Neural-network predictions for materials that may not exist:

We ran ML-DFT (r2SCAN) on BaMgTi2Se3S3 [#2] and found that its highest phonon frequency is 414 cm-1.

When LaYRh2Ga2 [P-3m1] is calculated with ML-DFT (r2SCAN), the universal anisotropy index is 1.40.

We ran ML-r2SCAN+U on LaGd15Cu16O48 [#155] and found that its magnetisation is 0.223 T.

When Cs2PdAg2 [#71] is calculated with ML-DFT (r2SCAN), the reflectance (650 nm) is 39.3 %.

We ran ML-r2SCAN+U+rVV10 on MgCaCl4 [#166] and found that its net moment is 0.000 μB per atom.

When Co8Ru [#139] is calculated with ML-DFT (r2SCAN), the spin polarisation at Fermi level is -57 %.

When Sr2Y2O5 [P-1] is calculated with ML-DFT (r2SCAN), the Young's modulus is 137 GPa.

We ran ML-DFT (r2SCAN) on Lu7MnNiBi7Se23 [R3c] and found that its largest longitudinal d is 13.0 pC/N.